formula & space group & case & method & remark & result \\
\hline
amorphous aluminum indium tungsten silicon oxide (Al$_{0.43}$In$_{0.27}$W$_{0.2}$Si$_{0.1}$O$_{1.85}$) & - & - & ML-r2SCAN+rVV10 & a learned potential made the glass & formation energy -2.6 eV atom⁻¹ \\
a-ZnO$_{0.73}$N$_{0.18}$/3C-SiC stack & - & - & ML-r2SCAN with hybrid band edges & a learned potential made the glass; this method failed a lab check & conduction band offset (Zn$_{1}$O$_{0.73}$N$_{0.18}$ relative to 3C-SiC) -0.4 eV \\
amorphous Si91Ti9 oxynitride with 29% N & - & - & ML-r2SCAN meta-GGA & a learned potential made the glass & static dielectric constant ε$_{0}$ 6.0 \\
RbZnP & P6$_{3}$/mmc, No. 194 & temperature: 300 & ML-r2SCAN+rVV10 & - & Tr(κ$_{L}$)/3 of the isotopically pure material at 300 K (BTE, r2SCAN functional) 6 W/(m K) \\
hexagonal YSi$_{2}$(10$\bar{1}$0)/BP(110) interface & - & - & ML-r2SCAN+rVV10 & this method failed a lab check & interfacial work of separation 1.7 J m⁻² \\
Li4Mg16Te15S3 & P1 & - & ML-r2SCAN meta-GGA & - & ion-clamped dielectric constant (r²SCAN) 4.7 \\
β-Al$_{0.5}$In$_{0.25}$Ga$_{1.25}$O$_{3}$/β-Al$_{1.25}$In$_{0.5}$Ga$_{0.25}$O$_{3}$ heterostructure on β-Al$_{0.75}$Ga$_{1.25}$O$_{3}$(010) & - & - & an ML model of a dielectric-dependent hybrid+SOC & this method failed a lab check & band offset VBM(β-Al$_{0.5}$In$_{0.25}$Ga$_{1.25}$O$_{3}$) − VBM(β-Al$_{1.25}$In$_{0.5}$Ga$_{0.25}$O$_{3}$) 0.2 eV \\
film of ZrIr$_{3}$ on AlGaN$_{2}$(0001) & - & - & ML-r2SCAN with HSE06 band edges & this method failed a lab check & n-SBH 2.0 eV \\
RuAl on ZnO(10-10) & - & - & ML-r2SCAN meta-GGA & - & interfacial energy σ 0.2 J m⁻² \\
Na$_{2}$Ca$_{3}$F$_{8}$ & R$\bar{3}$m, No. 166 & - & ML-HSE06 hybrid DFT & - & static k value 7 \\
Pt(001) on ilmenite-type ZnTiO$_{3}$(0001) & - & - & ML-r2SCAN+rVV10 with HSE06 band edges & - & n-SBH 2.6 eV \\
(110)-oriented C₈H₆BrNS₂ surface & P2₁ & from the bulk band edges & ML-r2SCAN meta-GGA & - & IP 5.5 eV \\